Estimates for ideal, clean interfaces

When Ca2Al2O5(010) grown on AlF3(01-12) is calculated with surrogate r²SCAN+rVV10, the work of separation is 1.83 J m-2.
We ran surrogate r²SCAN+rVV10 on MoC(11-20) grown on Pt2Ge(11-21) and found that its work of separation is 3.6 J m-2.
We ran surrogate r²SCAN+rVV10 on Co2FeAl(110) grown on Sb2Se3(100) (remark: this method failed a lab check: work of separation) and found that its work of separation is 2.03 J m-2.
When Pt3Si(110) grown on Pd(100) is calculated with surrogate r²SCAN+rVV10, the work of separation is 3.61 J m-2.
When LaOCl(001) grown on CdSnP2(100) is calculated with surrogate r²SCAN+rVV10, the work of separation is 0.42 J m-2.
We ran surrogate r²SCAN+rVV10 on R-3c TeO3(11-20) on P42/mnm GeO2(100) and found that its work of separation is 2.29 J m-2.
We ran surrogate r²SCAN+rVV10 on TiO2(101) [I4_1/amd] grown on TmOI(001) and found that its work of separation is 0.22 J m-2.
We ran surrogate r²SCAN+rVV10 on LiPb(01-12) grown on TlAgTe(001) (remark: this method failed a lab check: work of separation) and found that its work of separation is 0.69 J m-2.
When Fm-3m ThN(100) on Ibam Ti6Ge5(010) is calculated with surrogate r²SCAN+rVV10, the work of separation is 2.21 J m-2.
When HgIn(01-12) grown on CuCl(100) is calculated with surrogate r²SCAN+rVV10 (remark: this method failed a lab check: work of separation), the work of separation is 0.82 J m-2.
When Ta2C(0001) grown on RuGa2(001) is calculated with surrogate r²SCAN+rVV10 (remark: this method failed a lab check: work of separation), the work of separation is 4.71 J m-2.
When the Cd(0001)/anatase-type TiO2(001) interface is calculated with surrogate r²SCAN+rVV10 (remark: this method failed a lab check: a work of adhesion's change between two substrates), the work of separation is 0.53 J m-2.
When ZrNi3(0001) grown on NdPt2(111) is calculated with surrogate r²SCAN+rVV10, the work of separation is 3.67 J m-2.
We ran surrogate r²SCAN+rVV10 on Cu(111) grown on MoGe2(100) and found that its work of separation is 2.92 J m-2.
When tetragonal YSi2(001) grown on PtGeSe(100) is calculated with surrogate r²SCAN+rVV10 (remark: this method failed a lab check: work of separation), the work of separation is 1.5 J m-2.
When Pm-3m YPt3(110) on Fm-3m Au(100) is calculated with surrogate r²SCAN+rVV10, the work of separation is 3.32 J m-2.
We ran surrogate r²SCAN+rVV10 on Na2Se(111) grown on TlBiS2(0001) and found that its work of separation is 0.3 J m-2.
We ran surrogate r²SCAN+rVV10 on HoRh(110) grown on Cu2CdSnS4(001) (remark: this method failed a lab check: work of separation) and found that its work of separation is 2.12 J m-2.
When P63/mmc Nb2GaC(0001) on Im-3m Nb(110) is calculated with surrogate r²SCAN+rVV10, the work of separation is 5.05 J m-2.
When ThSe(100) grown on cubic ZrO2(111) is calculated with surrogate r²SCAN+rVV10 (remark: this method failed a lab check: work of separation), the work of separation is 1.18 J m-2.
When SrHg(110) grown on Bi(01-12) is calculated with surrogate r²SCAN+rVV10, the work of separation is 1.22 J m-2.
When Nb3Te(111) grown on Fe(110) is calculated with surrogate r²SCAN+rVV10, the work of separation is 3.72 J m-2.
We ran surrogate r²SCAN+rVV10 on Ba4Sb2O(001) grown on ZnTe(100) and found that its work of separation is 0.82 J m-2.
When La2BiO2(103) grown on Ru(0001) is calculated with surrogate r²SCAN+rVV10, the work of separation is 2.11 J m-2.
We ran surrogate r²SCAN+rVV10 on CuPN2(110) grown on hexagonal ZnS(10-10) and found that its work of separation is 0.81 J m-2.
When TiC(100) grown on Co2MnSi(110) is calculated with surrogate r²SCAN+rVV10, the work of separation is 2.8 J m-2.
We ran surrogate r²SCAN+rVV10 on Pm-3m YB6(110) on Pm-3m ThRh3(110) and found that its work of separation is 5.37 J m-2.
When TaRu(101) grown on CuInO2(01-12) is calculated with surrogate r²SCAN+rVV10 (remark: this method failed a lab check: work of separation), the work of separation is 2.58 J m-2.
When Li2S(111) grown on hexagonal BN(0001) is calculated with surrogate r²SCAN+rVV10, the work of separation is 0.25 J m-2.
We ran surrogate r²SCAN+rVV10 on I4/m Zr5Te4(110) on Cmcm ZrSi2(001) and found that its work of separation is 1.93 J m-2.
When MoSi2(101) grown on hexagonal BN(0001) is calculated with surrogate r²SCAN+rVV10 (remark: this method failed a lab check: work of separation), the work of separation is 0.42 J m-2.
We ran surrogate r²SCAN+rVV10 on Pt2Si3(10-10) grown on Ta(100) and found that its work of separation is 4.2 J m-2.